tetragonal CdLiPO4 (space group No. 113) / ML-r²SCAN+rVV10 (remark: without LO-TO splitting) / maximum zone-center phonon frequency (no LO-TO splitting): 1085 cm⁻¹
monoclinic HfAl2F8 (space group No. 12) / ML-r²SCAN+U (remark: without LO-TO splitting) / maximum zone-center phonon frequency (no LO-TO splitting): 701 cm⁻¹
SrCa4Nb4O15 (space group P21) / ML-r2SCAN (remark: without LO-TO splitting) / maximum zone-center phonon frequency (no LO-TO splitting): 872 cm⁻¹
monoclinic WSnSr4S8 (space group No. 12) / ML-r²SCAN+U (remark: without LO-TO splitting) / maximum zone-center phonon frequency (no LO-TO splitting): 369 cm⁻¹
hexagonal AuBaAs (space group No. 194) / ML-r2SCAN (remark: without LO-TO splitting) / maximum zone-center phonon frequency (no LO-TO splitting): 155 cm⁻¹
triclinic Zn3Mg9Cs2SiTe15 (space group No. 2) / ML-r²SCAN+rVV10 (remark: without LO-TO splitting) / maximum zone-center phonon frequency (no LO-TO splitting): 354 cm⁻¹
Ag2InAlTe4 (space group Cm) / ML-r2SCAN (remark: without LO-TO splitting) / maximum zone-center phonon frequency (no LO-TO splitting): 327 cm⁻¹
trigonal Si20Se6S41 (space group No. 147) / ML-r²SCAN+rVV10 (remark: without LO-TO splitting) / maximum zone-center phonon frequency (no LO-TO splitting): 669 cm⁻¹